# Properties predicted by machine learning for materials that may not exist (not calculations)

Within ML-DFT (r2SCAN), CuHg8As8P7 (Cm) is found to have a Fermi-level spin polarization magnitude of 2.9 %.
Y₂Sn₃PdSi₄ (P4̄m2) was studied in ML-DFT (r2SCAN), where its cohesive energy including spin-orbit coupling equals 4.30 eV per atom.
Zr₅FeCu₅Bi₃Ru (F4̄3m) was studied in ML-DFT (r2SCAN), where its ΔHf (incl. SOC) equals -0.25 eV per atom.
Sr3EuHf16P12 (C2) was studied in ML-DFT (r2SCAN), where its Young's modulus equals 168 GPa.
Ca3Re11O2 (C2/m) was studied in ML-DFT (r2SCAN), where its largest local moment equals 0.206 μB.
Cs₄Rb₂Al₆O₉F₆ (I4̄) was studied in ML-r2SCAN shifted to the HSE06 gap, where its absorption coefficient at 589 nm from direct transitions equals 0.0 per μm.
Rb₂NaTl₃Se₆ (R3m) was studied in ML-r2SCAN+rVV10, where its magnetization M equals 0.000 Bohr magnetons per atom.
Within ML-r2SCAN+rVV10, W(110) on Sr-ended SrHfO3(101) (orthorhombic perovskite structure) is found to have an interface distance d_int of 2.43 Å.
Within ML-r2SCAN+rVV10 with HSE06 band edges, the Rb vacancy (V_Rb) in Rb₃InSb₂ (Ibam) (growth conditions most conducive to defect formation) (remark: further charges may be stable) is found to have a formation energy at the VBM for charge state +1 of 1.10 eV.
Within ML-DFT (r2SCAN), Al₅Ag (Cm) is found to have a longitudinal sound velocity vL of 5.74 km/s.
La₂H₄S (R3̄m) was studied in ML-DFT (r2SCAN), where its effective hole mass along the crystallographic c axis equals 2.00 m_0.
Within ML-DFT (r2SCAN), Ru2TiSi (Fm-3m) is found to have a logarithmic derivative of the magnetic moment with respect to volume of 4.02.
Within ML-DFT (r2SCAN), La₂BY₂ (C2/m) is found to have a visible light transmittance of a 10 nm film of 25.6 %.
The La vacancy (V_La) in Be₂LaNbO₆ (Pc) (growth conditions most conducive to defect formation) was studied in ML-r2SCAN with HSE06 band edges (remark: further charges may be stable), where its formation energy at the VBM for charge state +2 equals 3.15 eV.
Within ML-r2SCAN+rVV10, RuAu₂Bi₈ (C2/m) is found to have a reflectivity (633 nm) of 62.9 %.
Within ML-DFT (r2SCAN), ordered NbGa₀.₅Al₀.₅ (P2₁/m) is found to have an ωp,min of 2.70 eV.
Sc2Se (Fd-3m) was studied in ML-DFT (r2SCAN), where its optical dielectric constant (imaginary part, 633 nm) equals 13.4.
ZnAg3 (Cmcm) was studied in ML-DFT (r2SCAN), where its resistivity–mean free path product along the worst axis equals 11.5 ×10⁻¹⁶ Ω m².
Within ML-r2SCAN and HSE06, SrAc4Zr3SiCS13 (C222) is found to have a highest infrared-active longitudinal optical mode frequency of 695 cm⁻¹.
Within ML-DFT (r2SCAN), Ni₃RhGe₄ (P2₁/m) is found to have a root mean square (RMS) electron velocity on the Fermi surface of 5.30 ×10⁵ m/s.
Within ML-DFT (r2SCAN), ScMg₄ (I4/mmm) is found to have an ωp,min of 4.40 eV.
Within ML-DFT (r2SCAN), ZnTi6N4 (Cmcm) is found to have a second-order elastic constant C13 of 129 GPa.
Na6PH3N2 (Cc) was studied in ML-r2SCAN+rVV10, where its atomisation energy per atom equals 2.58 eV per atom.
Within ML-r2SCAN+U, Gd₃Si₄SbO₁₄ (P2₁) is found to have a predicted minimum direct energy gap of 4.28 eV.
Lu₂Mg₄Sb₄Pd₇Pt₂ (P4) was studied in ML-DFT (r2SCAN), where its ωp,min equals 3.40 eV.
Within ML-DFT (r2SCAN), CuZn3AlS5 (P1) is found to have an absolute value of the hydrostatic piezoelectric modulus dh of 0.31 pC/N.
Ag3NiN (Cmcm) was studied in ML-DFT (r2SCAN), where its ΔHf (incl. SOC) equals 0.16 eV per atom.
Pt₂Cr₁₅In₂ (P4/mmm) was studied in ML-DFT (r2SCAN), where its Fermi-level spin polarization magnitude equals 2.3 %.
La₅Gd₇Ir₂Se₄F₅ (R3̄) was studied in ML-DFT (PBEsol), where its crystallographic density Dx equals 8.33 g/cm3.
Within ML-DFT (r2SCAN), Mn₂Ga₂Sn (P4/mbm) is found to have a reflectivity (650 nm) of 63.7 %.
KVP₂Se₆ (P1) was studied in ML-r2SCAN+rVV10 and HSE06, where its birefringence equals 0.543.
Within ML-r2SCAN+rVV10, orthorhombic CoB (001) on a rhombohedral CsICl₂ (0001) substrate, lattice match 4 is found to have a shortest interfacial contact distance of 2.10 Å.